Surrogate-model predictions

Q: What does ML-predicted r2SCAN+rVV10 give for Re(0001) on SiO2(100) (rutile structure) (remark: this method failed a lab check: a work of adhesion's change between two substrates)?
A: The work of separation (WoS) is 0.48 J m-2.